# Output of a DFT surrogate for known or invented materials

Bi (0001)–GeSe monolayer interface
functional: ML-r²SCAN+rVV10 with HSE06 band edges
remark: this method failed a lab check
Schottky barrier Φ_n: 0.96 eV

amorphous Ge57Zr39Ti4 oxide
functional: ML-r²SCAN
remark: a learned potential made the glass
ΔE_f: -2.61 eV per atom

GaN/a-Hf0.9Zr0.1O1.71N0.19 interface
functional: ML-r²SCAN with hybrid band edges
remark: a learned potential made the glass; this method failed a lab check
electron barrier height: 1.52 eV

C14H15NO5 (No. 1)
functional: ML-r²SCAN
remark: without LO-TO splitting
highest phonon wavenumber at q = 0 (without LO–TO splitting): 3256 cm^-1

Ti5Hf3N8 (No. 166)
functional: ML-r²SCAN, quasi-harmonic to first order
mean linear thermal expansion coefficient at room temperature from r2SCAN: 7.5 ppm/°C

non-crystalline aluminum phosphorus boron silicon oxide (Al0.34P0.32B0.2Si0.14O1.89)
functional: ML-r²SCAN+rVV10
remark: a learned potential made the glass
E: 61 GPa

C16Li15N3O (No. 2)
functional: ML-r²SCAN+rVV10
CBM effective mass: 1.57 mₑ

Tl-doped Rh at 600 K
functional: ML-r²SCAN
free energy change per solute atom on segregation from the bulk to grain boundaries: -0.81 eV

Au (110)–MoTe2 monolayer interface
functional: ML-r²SCAN+rVV10 with HSE06 band edges
remark: this method failed a lab check
Schottky barrier Φ_n: 0.54 eV

Sc3Ir–a-ZrO2 interface
functional: ML-r²SCAN
remark: a learned potential made the glass; this method failed a lab check
EWF: 3.58 eV

CaZr4S8 (No. 166)
functional: ML-r²SCAN
predicted energy gap: 0.00 eV

BaB2C4 (No. 63)
functional: ML-r²SCAN
intrinsic resistivity at 300 K: 25.7 μΩ-cm